Throughout this document, values are a machine-learned model's estimates of what the named functional would produce, not calculations or measurements. Some random noise has been added.

Within estimated r2SCAN, the best-site segregation energy for substitutional Sb on the Ge site at the interface of Ag on Ge(110) (remark: an idealized interface) comes to about -1.2 eV.
Estimated r2SCAN | In occupying one Ge site at an interface site in the Ni2Ge (Co2Si type)/Ge(110) stack (remark: an idealized interface) | segregation energy (minimum dopant energy over interface sites minus its energy within the semiconductor) | -0.7 eV
Modelling substitutional Se on the O site paired with H substituting for O at nearest-neighbour distance in MgO (Fm-3m) with estimated HSE06, one finds that the pair binding energy (energy of the isolated neutral defects minus that of the neutral pair) is 0.5 eV.
The estimated r2SCAN functional places the relaxed separation work for a layer of Cr(110) on a substrate of VN(110) (rock salt structure) with P at a dose of 4.2e14 cm^-2 sandwiched between them (remark: not checked against measurements) at 1.8 J/m².
Density functional theory with estimated r2SCAN+rVV10 puts the work of separation after relaxation for the W(110)/orthorhombic perovskite-type CaZrO3(001) stack with an amount of S equivalent to 1/2 ML between the layers (remark: this method failed a lab check: a work of adhesion's change between two substrates) at 0.6 J/m2.
For the Fe_Ge substitutional defect adjacent to a substitutional Co atom in Ge (Fd-3m), the estimated HSE06 binding energy (separated minus paired, all defects neutral) is about 0.9 eV.
We consider substitutional Zn placed at the YGa2-on-Si(111) interface (remark: an idealized interface), for which the estimated r2SCAN solute segregation energy (energy with the dopant at its preferred interface site less that with it in the semiconductor) is about -2.1 eV.
The estimated r2SCAN data give the interface segregation energy (lowest-energy interface site minus semiconductor bulk site) for one W atom in an interstitial position sitting between the Nb6C5 film and the Si(111) surface (remark: an idealized interface) as -2.7 eV.
In the case of a vacancy with one Ga on neighbouring lattice sites in silicon with a single vanadium interstitial attached, the trapping energy (energy released when the neutral cluster binds one more neutral interstitial) from estimated HSE06 is 2.9 eV.
Going by estimated r2SCAN, the relaxed separation work for the RuAl(110)/NiGe(011) (MnP structure) interface with Si at a coverage of 0.82 ML (remark: not checked against measurements) should be 1.6 J/m2.
